Output of a DFT surrogate (not simulated directly):

Q: What does ML-r²SCAN+D3 give for a-Ge9Sb91 (at.%) (remark: a learned potential made the glass)?
A: The ΔEf is -0.02 eV/atom.

Q: What does ML-DFT (r2SCAN) give for a-(Sc2O3)0.481(TeO2)0.43(TiO2)0.089 (remark: a learned potential made the glass)?
A: The ΔEf is -2.76 eV/atom.

Q: What does ML-DFT (r2SCAN) give for amorphous Si55La24Al21 oxide (remark: a learned potential made the glass)?
A: The ΔEf is -3.17 eV/atom.

Q: What does ML-DFT (r2SCAN) give for a-(SrO)0.639(Al2O3)0.183(SiO2)0.178 (remark: a learned potential made the glass)?
A: The ΔEf is -3.18 eV/atom.

Q: What does ML-DFT (r2SCAN) give for amorphous Mg66Sc25Ti9 oxide (remark: a learned potential made the glass)?
A: The ΔEf is -3.02 eV/atom.

Task: estimate the ML-DFT (r2SCAN) result for amorphous Sb60Ta27Sr13 oxide (remark: a learned potential made the glass).
Answer: ΔEf -2.25 eV/atom

Q: What does ML-DFT (r2SCAN) give for a-(SiO2)0.701(Sc2O3)0.299 (remark: a learned potential made the glass)?
A: The ΔEf is -3.24 eV/atom.

Q: What does ML-r²SCAN+D3 give for a-Si27Te29S44 (at.%) (remark: a learned potential made the glass)?
A: The ΔEf is -0.36 eV/atom.

Q: What does ML-r²SCAN+D3 give for a-Ge14As25Se61 (at.%) (remark: a learned potential made the glass)?
A: The ΔEf is -0.09 eV/atom.

Q: What does ML-DFT (r2SCAN) give for amorphous Mg50Pd45La5 oxynitride with 15% N (remark: a learned potential made the glass)?
A: The ΔEf is -1.95 eV/atom.

Q: What does ML-DFT (r2SCAN) give for amorphous As90La10 oxide (remark: a learned potential made the glass)?
A: The ΔEf is -1.96 eV/atom.

Task: estimate the ML-r²SCAN+D3 result for amorphous Si17Ga18Ge5S60 (remark: a learned potential made the glass).
Answer: ΔEf -0.58 eV/atom

Task: estimate the ML-r²SCAN+D3 result for amorphous Nb27Ga12S61 (remark: a learned potential made the glass).
Answer: ΔEf -0.96 eV/atom

Q: What does ML-DFT (r2SCAN) give for a-GeO1.29N0.48 (remark: a learned potential made the glass)?
A: The ΔEf is -1.61 eV/atom.

Q: What does ML-DFT (r2SCAN) give for a-La0.51Si0.49O1.5N0.17 (remark: a learned potential made the glass)?
A: The ΔEf is -3.18 eV/atom.

Q: What does ML-r²SCAN+D3 give for a-Ga11Si19Se70 (at.%) (remark: a learned potential made the glass)?
A: The ΔEf is -0.36 eV/atom.